Estimates for ideal, clean interfaces

Within ML-r2SCAN+rVV10, hexagonal Cr₂AlC(101̄0) on a cubic Ar(100) substrate (remark: this method failed a lab check: work of separation) is found to have a work per unit area to separate the interface into two free surfaces of 0.18 J m-2.
Within ML-r2SCAN+rVV10, orthorhombic KNbO₃(100) on a cubic ZnSe(100) substrate is found to have a work per unit area to separate the interface into two free surfaces of 0.68 J m-2.